Crystal	Theory	Rigid work of separation [J m-2]
monolayer PtS2 on RuO2(110)	ML-r2SCAN+rVV10	0.42
monolayer PdS2 on IrO2(110)	ML-r2SCAN+rVV10	0.80
1L SnSe2 in contact with HfTe2	ML-r2SCAN+rVV10	0.22
1L PtSe2 in contact with HfSiS	ML-r2SCAN+rVV10	0.30
1L MoSSe (Se side down) in contact with PdBi2	ML-r2SCAN+rVV10	0.35
1L MoTe2 in contact with Ag (100)	ML-r2SCAN+rVV10	0.79
1L SnS2 in contact with Ti2CCl2	ML-r2SCAN+rVV10	0.23
1L PdSe2 in contact with W (111)	ML-r2SCAN+rVV10	5.61